Rough figures, taken from calculations and perturbed at random

Calculations on Al migration by the vacancy mechanism in Si [Fd-3m] (diamond-cubic, on Si's site, paired with a vacancy of Si, charge -1) with approximate DFT-r2SCAN (remark: In r2SCAN, at the lowest form, the triplet lies only +0.06 eV from the closed shell before it relaxes, and it has a path only in the smaller cell) yield a migration energy (E_m) for three-dimensional transport of 1.1 eV.

With approximate DFT-r2SCAN, we obtain for S diffusing interstitially in β-Ga2O3 (+2 charge state) an E_m along [0 1 0] of 0.63 eV.

Calculations on Sb diffusing interstitially in rutile SnO2 (+3 charge state) with approximate DFT-r2SCAN yield an E_m along [1 -1 0] of 1.56 eV.

With approximate DFT-HSE06, we obtain for As diffusing interstitially in bulk 2H-WSe2 (+1 charge state, unpaired electrons: 2) (remark: r2SCAN's barrier changed by -0.17 eV from the smaller supercell to the larger, so it may not be converged in the cell's size) a barrier to migration along the (0 0 1) plane of 0.48 eV.

With approximate DFT-r2SCAN, we obtain for Pt diffusing interstitially in monoclinic ZrO2 (+2 charge state) an E_m along [1 0 1] of 3.62 eV.

With approximate DFT-HSE06, we obtain for Ar diffusing interstitially in rutile TiO2 (neutral) (remark: In r2SCAN a form with the displaced host atom further from the guest, or the host further rearranged, lies up to 0.3 eV below the lowest compact form) an E_m along [0 0 1] of 0.98 eV.

With approximate DFT-r2SCAN, we obtain for vacancy-assisted diffusion of substitutional Cd on Be sites in wurtzite BeO (-2 charge state) a barrier to migration along the (0 0 1) plane of 1.99 eV.

Calculations on Sn diffusing interstitially in rhombohedral LiTaO3 (+4 charge state) with approximate DFT-HSE06 (remark: In r2SCAN the search met a form with two or more host atoms on other elements' sites, 2.0 eV under the path's top) yield a migration energy (E_m) for three-dimensional transport of 4.23 eV.

With approximate DFT-HSE06, we obtain for vacancy-assisted diffusion of substitutional Mg on Zn sites in ZnO (-2 charge state) a barrier to migration along the (0 0 1) plane of 1.39 eV.

Calculations on O diffusing interstitially in CdTe (neutral) with approximate DFT-r2SCAN yield a migration energy (E_m) for three-dimensional transport of 1.13 eV.

With approximate DFT-r2SCAN, we obtain for Ta diffusing interstitially in polar orthorhombic HfO2 (+5 charge state) an E_m along [0 0 1] of 2.24 eV.

Calculations on B diffusing interstitially in ZnSe (+1 charge state) with approximate DFT-HSE06 yield a migration energy (E_m) for three-dimensional transport of 1.3 eV.

With approximate DFT-HSE06, we obtain for La diffusing interstitially in rhombohedral YOF (+3 charge state) (remark: In r2SCAN the search met a form with two or more host atoms on other elements' sites, 3.7 eV under the path's top) a barrier to migration along the (0 0 1) plane of 4.18 eV.

With approximate DFT-HSE06, we obtain for Hf migration by the interstitial mechanism in Al2O3 [R-3c] (corundum, charge +2) an E_m along [0 0 1] of 2.78 eV.

Calculations on Ge diffusing interstitially in bulk 2H-MoS2 (neutral) with approximate DFT-r2SCAN (remark: r2SCAN's barrier changed by -0.16 eV from the smaller supercell to the larger, so it may not be converged in the cell's size) yield a barrier to migration along the (0 0 1) plane of 0.88 eV.

Calculations on vacancy-assisted diffusion of substitutional Te on As sites in zincblende BAs (-2 charge state) with approximate DFT-r2SCAN (remark: In r2SCAN the search met a form with two or more host atoms on other elements' sites, 8.0 eV under the path's top; The r2SCAN search in 64 sites also met a path whose top is at only about 7.8 eV; The program warned of excitonic_instability at the lowest form or on the highest hop, so an electronic state may not be the lowest) yield a migration energy (E_m) for three-dimensional transport of 9.18 eV.